{"formula": "Y3CuO5", "sg": "P-1", "xc": "ML-HSE06 hybrid DFT", "electronic permittivity": 3.9}
{"formula": "TlEr2Ta2O12As", "sg": "C2/c", "xc": "ML-PBE0", "electronic permittivity": 4.0}
{"formula": "SnSrF6", "sg": "Pnnm", "xc": "ML-r2SCAN meta-GGA", "electronic permittivity by r2SCAN": 2.1}
{"formula": "InRb2Ge4As7", "sg": "P21/m", "xc": "ML-PBEsol+U", "electronic permittivity": 10}
{"formula": "Zn3B7O13I", "sg": "F-43c", "xc": "ML-HSE06 hybrid DFT", "electronic permittivity": 3.2}
{"formula": "Na2Ti4O9", "sg": "C2/m", "xc": "ML-HSE06 hybrid DFT", "electronic permittivity": 3.9}
{"formula": "MgSi2P2", "sg": "P42mc", "xc": "ML-r2SCAN meta-GGA", "electronic permittivity": 10}
{"formula": "ZnMg2Se2Te", "sg": "Cmc21", "xc": "ML-HSE06 hybrid DFT", "electronic permittivity": 5.1}